# Approximate values from a learned model for known or invented materials (not simulated directly)

Task: estimate the ML-DFT-r2SCAN result for Ba₂₁Ti₃Ga₄W₂N₂₆ in P-1, triclinic (at 300 K).
Answer: isotopically pure lattice thermal conductivity 1.04 W/(m K)

Task: estimate the ML-DFT-r2SCAN result for Mg₈Be₃Zn₄HgSe₁₂O₄ in P1, triclinic.
Answer: mean lattice thermal conductivity with one isotope of each element at 300 K by the Boltzmann equation in r2SCAN 3.8 W/(m K)

Q: What does ML-r2SCAN+rVV10 give for K4BeAs2 in R-3m (at 300 K)?
A: The isotopically pure lattice thermal conductivity is 1.47 W/(m K).

Task: estimate the ML-DFT-r2SCAN result for Mg₈PdAl₁₅O₃₂ in R-3m, rhombohedral (at 300 K).
Answer: isotopically pure lattice thermal conductivity 18.0 W/(m K)

Q: What does ML-r2SCAN+U give for Cr2ZrO6 in P42/mnm (at 300 K)?
A: The isotopically pure lattice thermal conductivity is 6.9 W/(m K).

Q: What does ML-DFT-r2SCAN give for KBaBi in F-43m, cubic?
A: The mean lattice thermal conductivity with one isotope of each element at 300 K by the Boltzmann equation in r2SCAN is 1.78 W/(m K).

Q: What does ML-r2SCAN+rVV10 give for CaHo2S4 in Imma (at 300 K)?
A: The isotopically pure lattice thermal conductivity is 6.5 W/(m K).

Task: estimate the ML-DFT-r2SCAN result for ZnSnAsP in R3m, rhombohedral (at 300 K).
Answer: isotopically pure lattice thermal conductivity 21.1 W/(m K)

Task: estimate the ML-DFT-r2SCAN result for ScMoN₃ in C2/m, monoclinic (at 300 K).
Answer: isotopically pure lattice thermal conductivity 11.0 W/(m K)

Task: estimate the ML-DFT-r2SCAN result for Ba2Pd3O8 in R-3m.
Answer: mean lattice thermal conductivity with one isotope of each element at 300 K by the Boltzmann equation in r2SCAN 12.2 W/(m K)

Task: estimate the ML-DFT-r2SCAN result for AgSbSe in Pnma, orthorhombic (temperature: 300).
Answer: mean lattice thermal conductivity with one isotope of each element at 300 K by the Boltzmann equation in r2SCAN 0.71 W/(m K)

Q: What does ML-DFT-r2SCAN give for PtAs₂O₆ in Pmna, orthorhombic (at 300 K)?
A: The isotopically pure lattice thermal conductivity is 9.1 W/(m K).